Estimates, from a fitted model

For each compound: ML-estimated modulus of compression [GPa]; ML-estimated shear modulus [GPa]; ML-estimated θ_D [K]; ML-estimated hardness [GPa]; ML-estimated thermal conductivity λ [W/(m K)]
Mo3Cu = 240, 98, 403, 7.6, 27
GdNiSb = 91, 52, 299, 4.86, 2.5
HfW = 181, 74, 268, 3.29, 38
Mo3PPt2 = 309, 113, 363, 9.4, 6.9
Fe4P5O13 = 75, 37.8, 455, 5.8, 3.5
Cr2Co0.25Ni0.75O4 [Fd-3m] = 195, 66, 529, 11.9, 6.5
Ca10(PS4)6(SH)2 = 40.4, 18.8, 309, 2.41, 1.4
MoBr6 = 11.3, 6.7, 128, 0.79, 1.1
LiInV4O8 = 163, 63, 516, 10.5, 4.3
Li5NbO5 = 87, 62, 648, 5.2, 2.7
Ce2SnC = 66, 33.2, 227, 3.17, 3.6
MnI4 = 13.1, 7.2, 118, 0.74, 0.9
Rb3P = 14.4, 5.3, 142, 0.62, 0.76
B0.67C0.5N0.5 = 209, 202, 1299, 44.6, 130
EuSi0.024B0.456Pd3 = 129, 41.4, 221, 3.83, 16
EuSF = 91, 42.0, 306, 3.61, 2.6
Na2PtS3 = 40.9, 18.8, 245, 1.68, 1.9
Sr2MgO2Cu2Se2 = 72, 42.4, 294, 3.91, 2.0
TmSn3Ru = 95, 40.4, 233, 3.39, 9
Ca2O = 41.1, 16.6, 337, 2.29, 78
Pd2C = 172, 46.3, 273, 4.02, 26
Na0.8Ca0.2Mg0.46Ti0.54Si2O6 = 101, 57, 631, 9.2, 3.1
KFeCr2S8 = 28.1, 18.1, 276, 3.01, 2.5
Na2ZnGaF7 = 59, 25.8, 373, 2.54, 2.4